crystal; symmetry; theory; maximum atomic magnetic moment μ_max [μ_B]
Ni3V8; R-3; ML-OFR2; 0.34
Gd3BiO4Cl4; No. 38; ML-DFT (r2SCAN); 7
Mn2GeSi; P21; ML-DFT-PBEsol; 1.0
KBaBi2ZnFe3O10; Imm2; ML-DFT (r2SCAN); 3.7
K3Zr9Sc10Te9Mo3; No. 189; ML-r2SCAN+rVV10; 0.23
ReAl2; Fddd; ML-DFT (r2SCAN); 0.34
MgMn21In4Fe8; No. 1; ML-DFT (r2SCAN); 3.8
Ba2Fe2TaN5; No. 12; ML-DFT (r2SCAN); 2.9
La3Cu3Bi2S4; P-3m1; ML-r2SCAN+rVV10; 0.15
Cu2Ag4F11; No. 187; ML-DFT (r2SCAN); 0.6
MoCu; No. 11; ML-DFT (r2SCAN); 0.33
Co4Ni8Zn3Rh; No. 123; ML-DFT (r2SCAN); 2.0
Rb2MnAs2O7; No. 113; ML-r2SCAN+U; 4
Ce24Mg7Tl4ZnBi; No. 139; ML-DFT (r2SCAN); 1.1
Ti5MnP3; No. 193; ML-DFT (r2SCAN); 2.4
EuNb2CoN2; No. 8; ML-DFT (r2SCAN); 7
SrMgFe2O5; P212121; ML-DFT (r2SCAN); 3.7
Bi2FeGaSe6; No. 1; ML-DFT (r2SCAN); 3.6
Y2MnV2Si3O12; No. 142; ML-r2SCAN+U; 4
Hf5Zr2Nb3Ir2; No. 1; ML-DFT (r2SCAN); 0.18
PuAl5; No. 65; ML-DFT (r2SCAN); 5
CuBe7; No. 225; ML-DFT (r2SCAN); 0.22
Sc3CoB2; No. 25; ML-DFT (r2SCAN); 1.3
Fe3CoSb4; Pmm2; ML-DFT (r2SCAN); 2.6